Rough figures, taken from calculations and perturbed at random

Q: What does approximate HSE06 give for C on Ga's site next to C on N's site in wurtzite GaN (remark: the host may rearrange around C_Ga–C_N(+3))?
A: The complex binding energy for total charge +3 is 2.28 eV.

Q: What does approximate HSE06 give for a vacancy on the O sublattice directly beside substitutional Y on the Hf site in monoclinic HfO2 in P21/c?
A: The +1/0 level, VBM-referenced is 3.77 eV.